compound  symmetry  case  theory  remark  result
tantalum  Im-3m  isolated Zr impurity  ML-DFT-r2SCAN  -  heat of solution with respect to the pure elemental solute 0.67 eV
Zr3Ti in contact with a-HfO2  -  -  ML-DFT-r2SCAN  a learned potential made the glass; this method failed a lab check  WF_eff 3.54 eV
P63/mmc Co(10-10) on P6/mmm TaB2(10-12)  -  -  ML-r2SCAN+rVV10  this method failed a lab check  work per unit area to separate the interface into two free surfaces 4.35 J/m^2
Pd3Pb/diamond (110)  -  -  ML-r2SCAN with HSE06 band edges  this method failed a lab check  n-type Schottky barrier 3.92 eV